Machine-learning estimates, not calculations

{"formula": "film of CsCuO(100) on InBO₃(101̄1)", "xc": "ML-predicted r2SCAN+rVV10", "interfacial work of separation [J/m^2]": 1.29}
{"formula": "film of PtSb(101̄0) on Tl(0001)", "xc": "ML-predicted r2SCAN+rVV10", "interfacial work of separation [J/m^2]": 1.04}
{"formula": "film of Mg(0001) on FeBO₃(0001)", "xc": "ML-predicted r2SCAN+rVV10", "remark": "this method failed a lab check: work of separation", "interfacial work of separation [J/m^2]": 2.06}
{"formula": "film of Ho(101̄0) on Ni₂Si(101)", "xc": "ML-predicted r2SCAN+rVV10", "interfacial work of separation [J/m^2]": 3.82}
{"formula": "Im-3m W(100) on P42/mnm CoF2(100)", "xc": "ML-predicted r2SCAN+rVV10", "remark": "this method failed a lab check: work of separation", "interfacial work of separation [J/m^2]": 2.21}
{"formula": "film of SrCl₂(111) on Ba₃P₂O₈(0001)", "xc": "ML-predicted r2SCAN+rVV10", "interfacial work of separation [J/m^2]": 0.23}
{"formula": "P6/mmm BaAg5(11-21) on Im-3m Li(100)", "xc": "ML-predicted r2SCAN+rVV10", "interfacial work of separation [J/m^2]": 1.3}
{"formula": "P4/mmm MnPt(110) on Cmmm BiTi8O7(010)", "xc": "ML-predicted r2SCAN+rVV10", "interfacial work of separation [J/m^2]": 2.43}
{"formula": "film of GdSb(100) on IrGe₄(101̄1)", "xc": "ML-predicted r2SCAN+rVV10", "interfacial work of separation [J/m^2]": 1.55}
{"formula": "film of YGe(010) on AuSn₄(010)", "xc": "ML-predicted r2SCAN+rVV10", "interfacial work of separation [J/m^2]": 1.61}
{"formula": "film of InN(112̄0) on hexagonal MoTe₂(0001)", "xc": "ML-predicted r2SCAN+rVV10", "interfacial work of separation [J/m^2]": 0.45}
{"formula": "film of Zr₂Ni(211) on NdSb(100)", "xc": "ML-predicted r2SCAN+rVV10", "interfacial work of separation [J/m^2]": 2.1}
{"formula": "film of TiAlN₂(001) [rock salt (100)] on BaPd(010)", "xc": "ML-predicted r2SCAN+rVV10", "interfacial work of separation [J/m^2]": 0.89}
{"formula": "P63/mmc Tc(0001) on Cmc21 Gd3GaO6(110)", "xc": "ML-predicted r2SCAN+rVV10", "remark": "this method failed a lab check: work of separation", "interfacial work of separation [J/m^2]": 1.59}
{"formula": "P42/mnm RuO2(110) on P4/mmm MnIr(101)", "xc": "ML-predicted r2SCAN+rVV10", "interfacial work of separation [J/m^2]": 2.98}
{"formula": "film of Mo₂GaC(0001) on CuGaSe₂(110)", "xc": "ML-predicted r2SCAN+rVV10", "remark": "this method failed a lab check: work of separation", "interfacial work of separation [J/m^2]": 2.74}
{"formula": "film of fcc Co(111) on TbAs(100)", "xc": "ML-predicted r2SCAN+rVV10", "interfacial work of separation [J/m^2]": 2.4}
{"formula": "P63/mmc Os(10-11) on Cmcm TlI(010)", "xc": "ML-predicted r2SCAN+rVV10", "remark": "this method failed a lab check: work of separation", "interfacial work of separation [J/m^2]": 1.12}
{"formula": "film of hexagonal BN(0001) on CaCrO₄(100)", "xc": "ML-predicted r2SCAN+rVV10", "interfacial work of separation [J/m^2]": 0.3}
{"formula": "film of Ag₃Sn(100) on InSe(0001) [P6̄m2]", "xc": "ML-predicted r2SCAN+rVV10", "remark": "this method failed a lab check: work of separation", "interfacial work of separation [J/m^2]": 0.4}
{"formula": "film of Cu₃Sn(001) on Li(100)", "xc": "ML-predicted r2SCAN+rVV10", "interfacial work of separation [J/m^2]": 1.81}
{"formula": "film of Co₂FeSi(111) on LiF(100)", "xc": "ML-predicted r2SCAN+rVV10", "remark": "this method failed a lab check: work of separation", "interfacial work of separation [J/m^2]": 0.52}
{"formula": "film of Zr₃Al₃C₅(0001) on Bi₂O₂Te(112)", "xc": "ML-predicted r2SCAN+rVV10", "remark": "this method failed a lab check: work of separation", "interfacial work of separation [J/m^2]": 1.75}
{"formula": "film of NaI(100) on BP(100)", "xc": "ML-predicted r2SCAN+rVV10", "interfacial work of separation [J/m^2]": 0.28}